# Predictions of a model fitted to DFT for known or invented materials (not simulated directly)

When NiS3O9 [#9] is calculated with ML-r2SCAN+U, the vm is 2.6 km/s.